carbon in P63/mmc, Fe at infinite dilution by ML-r2SCAN+rVV10 → E_sol relative to the pure solute element 5.31 eV